## NiPtZn3 [#12]
ML-DFT-r2SCAN results
plasma energy ħω_p: 5.6 eV

## WOI4 [I4], I vacancy
ML-DD-RSH-CAM results
remark: further charges may be stable
(+/0) charge transition level above the VBM: 0.9 eV

## Pr2Rh3Al [P63/mmc], (10-11) surface
ML-DFT-PBEsol results
electron work function: 3.0 eV

## non-crystalline Al0.56Ta0.27Si0.17O1.855
ML-r²SCAN with HSE06's shift results
remark: a learned potential made the glass; this method failed a lab check
predicted optical band gap (Tauc): 5.1 eV

## Li2CeSe3 [C2/m], Fe on Li's site, in the growth that favours it most
ML-r²SCAN with HSE06 band edges results
remark: further charges may be stable
energy of defect formation with the Fermi level at the gap centre: 0.3 eV

## BiV on amorphous ZrO2
ML-DFT-r2SCAN results
remark: a learned potential made the glass
rigid work of separation: 0.4 J m⁻²

## SrV2(P2O7)2 [#2]
ML-DFT-HSE06 results
high-frequency relative permittivity: 2.9

## La (111) bonded to aluminium diboride-structured ScB2 (10−11)
ML-r²SCAN+rVV10 results
remark: this method failed a lab check
work of separation W_sep: 2.5 J m⁻²

## Mg3HfNbIn3O12 [P31m]
ML-r²SCAN+rVV10 results
formation energy: -2.7 eV atom⁻¹

## non-crystalline Ge13Sb7Se52Te28
ML-r²SCAN+D3 results
remark: a learned potential made the glass
per-atom formation energy: -0.1 eV atom⁻¹

## BaTa2O6 [#55], Ba_i diffusion, ion charge: 2, path: the easiest
ML-HSE06 on a learned potential's paths results
migration energy barrier: 3.3 eV

## non-crystalline Si0.53K0.3Ca0.17O1.38
ML-DFT-r2SCAN results
remark: a learned potential made the glass
εs: 6.9

## Ir(001) on BaO(110) (rock salt structure)
ML-r²SCAN+rVV10 with HSE06 band edges results
electron injection barrier: 1.0 eV

## BaRhSi [P213]
ML-DFT-r2SCAN results
intrinsic resistivity at 300 K: 56 uOhm cm

## non-crystalline Si0.5Al0.4Hf0.1OxNy (N/(N+O) = 0.5)
ML-r²SCAN+rVV10 results
remark: a learned potential made the glass
energy of formation ΔEf: -2.1 eV atom⁻¹

## MoSi2 (110) contact to 1L-PdSe2
ML-r²SCAN+rVV10 with HSE06 band edges results
remark: this method failed a lab check
electron injection barrier: 0.8 eV

## LaRh2Be2 [#139], (101) surface plane
ML-DFT-r2SCAN results
electron work function: 3.3 eV

## LuGaO3 [#62]
ML-DFT-r2SCAN results
high-frequency relative permittivity: 4.2

## Se13H18ClNO [#2]
ML-r²SCAN+rVV10 results
predicted band-gap energy: 1.8 eV

## Pnma PdSi(111) on P-4m2 AlInP2(001) [zincblende (100)], fit 2
ML-r²SCAN+rVV10 with HSE06 band edges results
remark: this method failed a lab check
electron injection barrier: 1.2 eV

## ZrIr3In2 [#194], (10-12) surface plane
ML-DFT-r2SCAN results
electron work function: 4.3 eV

## Sn3O2S [Pnma], (100) surface
ML-r²SCAN+rVV10 results
E_vac − E_VBM: 4.9 eV

## crystalline Zr3Ta/a-HfO2
ML-DFT-r2SCAN results
remark: a learned potential made the glass; this method failed a lab check
effective work function (EWF): 3.6 eV

## non-crystalline Al0.75Si0.25OxNy (N/(N+O) = 0.48)
ML-r²SCAN with HSE06's shift results
remark: a learned potential made the glass; this method failed a lab check
predicted optical band gap (Tauc): 4.7 eV